# Properties predicted by machine learning for real and hypothetical materials (not calculations)

Task: estimate the ML-r²SCAN result for a neutral O vacancy in MgCdZnO3 (space group Cc) (O-rich).
Answer: formation energy 3.78 eV

Task: estimate the ML-r²SCAN result for a neutral N vacancy in V2FePtN (space group P4/mmm) (N-rich).
Answer: formation energy 2.52 eV